At the ML-r²SCAN+rVV10 with HSE06 band edges level, the Ni(111)–scheelite-structured HfGeO4(001) interface shows an electron barrier of 2.09 eV. According to ML-r²SCAN+rVV10 with HSE06 band edges, the Ta(110)–SiC(110) (zinc blende type) interface has an electron barrier of 0.51 eV. At the ML-r²SCAN+rVV10 with HSE06 band edges level, the Cr(110)–antifluorite-structured Li2O(110) interface shows an electron barrier of 2.85 eV. According to ML-r²SCAN+rVV10 with HSE06 band edges, the Ru(0001)–trigonal boria-structured B2O3(01−11) interface has an electron barrier of 3.37 eV. According to ML-r²SCAN+rVV10 with HSE06 band edges, the Au(111)–rutile-structured SnO2(100) interface has an electron barrier of -0.34 eV. According to ML-r²SCAN+rVV10 with HSE06 band edges, the La(111)–orthorhombic perovskite-structured CaZrO3(001) interface has an electron barrier of 0.82 eV. At the ML-r²SCAN+rVV10 with HSE06 band edges level, Cu(001) on SiO2(100) (rutile structure) shows an electron barrier of 2.26 eV. According to ML-r²SCAN+rVV10 with HSE06 band edges, the Rh(111)–orthorhombic perovskite-structured NaTaO3(120) interface has an electron barrier of 0.72 eV. At the ML-r²SCAN+rVV10 with HSE06 band edges level, Au(111) on LaAlO3(10−10) (rhombohedral perovskite structure) shows an electron barrier of 2.56 eV. At the ML-r²SCAN+rVV10 with HSE06 band edges level, the CoAl(110)–Sr-terminated orthorhombic perovskite-structured SrHfO3(101) interface shows an electron barrier of 2.28 eV. According to ML-r²SCAN+rVV10 with HSE06 band edges, the Pb(111)–Si-terminated X1 oxyorthosilicate-structured La2SiO5(010) interface has an electron barrier of 2.20 eV. According to ML-r²SCAN+rVV10 with HSE06 band edges, the Sb(0001)–orthorhombic perovskite-structured SrHfO3(001) interface has an electron barrier of 2.58 eV. According to ML-r²SCAN+rVV10 with HSE06 band edges, the TiN(001)–zircon-structured ZrSiO4(100) interface has an electron barrier of 1.19 eV. At the ML-r²SCAN+rVV10 with HSE06 band edges level, Ir(111) on LaInO3(001) (orthorhombic perovskite structure) shows an electron barrier of 1.94 eV. At the ML-r²SCAN+rVV10 with HSE06 band edges level, the TiN(001)–lithiophosphate-structured Li3PO4(110) interface shows an electron barrier of 3.07 eV. At the ML-r²SCAN+rVV10 with HSE06 band edges level, Sb(0001) on TeO2(100) (paratellurite structure) shows an electron barrier of 1.94 eV. According to ML-r²SCAN+rVV10 with HSE06 band edges, the Pb(111)–antifluorite-structured Li2O(110) interface has an electron barrier of 3.69 eV. According to ML-r²SCAN+rVV10 with HSE06 band edges, the Ga(010)–fluorite-structured PbF2(111) interface has an electron barrier of 2.12 eV. According to ML-r²SCAN+rVV10 with HSE06 band edges, the Be(0001)–lithiophosphate-structured Li3PO4(010) interface has an electron barrier of 4.85 eV. According to ML-r²SCAN+rVV10 with HSE06 band edges, the Ti(0001)–scheelite-structured HfGeO4(112) interface has an electron barrier of 1.88 eV. At the ML-r²SCAN+rVV10 with HSE06 band edges level, Fe(110) on WO3(−101) (monoclinic tungsten trioxide structure) shows an electron barrier of -0.06 eV. At the ML-r²SCAN+rVV10 with HSE06 band edges level, Pt(001) on NaCl(110) (rock salt structure) shows an electron barrier of 3.14 eV. At the ML-r²SCAN+rVV10 with HSE06 band edges level, the TiN(001)–molybdite-structured MoO3(100) interface shows an electron barrier of 0.37 eV. At the ML-r²SCAN+rVV10 with HSE06 band edges level, the Au(111)–matlockite-structured LaOBr(001) interface shows an electron barrier of 2.13 eV. At the ML-r²SCAN+rVV10 with HSE06 band edges level, the RuAl(110)–K2NiF4-structured Sr2TiO4(001) interface shows an electron barrier of 0.45 eV. According to ML-r²SCAN+rVV10 with HSE06 band edges, the Co(0001)–rock salt-structured NaCl(001) interface has an electron barrier of 2.87 eV. At the ML-r²SCAN+rVV10 with HSE06 band edges level, Co(0001) on Ta2O5(110) (B-type pentoxide structure) shows an electron barrier of 1.75 eV. At the ML-r²SCAN+rVV10 with HSE06 band edges level, the RuAl(110)–rhombohedral oxyfluoride-structured YOF(0001) interface shows an electron barrier of 3.03 eV. At the ML-r²SCAN+rVV10 with HSE06 band edges level, the V(110)–rock salt-structured KBr(110) interface shows an electron barrier of 1.06 eV. According to ML-r²SCAN+rVV10 with HSE06 band edges, the Pb(111)–In2O3(0001) (corundum type) interface has an electron barrier of -0.31 eV. According to ML-r²SCAN+rVV10 with HSE06 band edges, the Au(001)–rutile-structured ZnF2(100) interface has an electron barrier of 1.15 eV. According to ML-r²SCAN+rVV10 with HSE06 band edges, the Bi(0001)–orthorhombic perovskite-structured LaGaO3(120) interface has an electron barrier of 2.37 eV.